Properties predicted by machine learning for possibly hypothetical materials (not simulated directly):

Sb(01-12) contact to PdS2 monolayer; ML-r²SCAN+rVV10 with HSE06 band edges (remark: this method failed a lab check); electron barrier height 0.48 eV
monolayer MoSi2N4 on Tl(10-10); ML-r²SCAN+rVV10 with HSE06 band edges (remark: this method failed a lab check); electron barrier height 0.08 eV